Estimates, from a fitted model

# ML-estimated band gap [electron volts]
Ba3MgP2O9: 6.91
Pna21 RbZrVO5: 2.84
Zn2PBr: 2.73
NaInPHO5: 4.94
CdH2O3Zn: 3.47
AgGeS4Y: 2.61
GeO1.8Se0.2: 3.77
CsAsMn0.5Ni0.5S3: 1.57
Ba3ClErI4Te5: 1.26
La2Zn0.3Cd0.7Se4: 2.02
BiI0.11Br0.89: 0.30
BiGaSSe4Sr2: 1.90
Cr3F10K: 4.16
Ba2HgS4.8Te0.2: 2.28
KYbP3.4As0.6O12: 3.79
Mg0.18Zn0.82O: 3.64
Cs2SnI5.81Cl0.19: 1.30
CaGa2Se6Sn: 2.05
NiO3Tb: 0.33
CdEuGeS3Te: 2.25
OSnTe: 0.90
LiCa3PO6: 6.85
PrAu0.9Cr0.1O3: 1.96
Ca2MnSe3: 2.49